Neural-network predictions for known or invented materials:

## SrZnB2O5 [C2]
ML-r2SCAN meta-GGA results
largest gap in the phonon spectrum: 183 1/cm

## RaCuO<sub>2</sub> [Cmcm, No. 63]
ML-r2SCAN meta-GGA results
largest gap in the phonon spectrum: 9 1/cm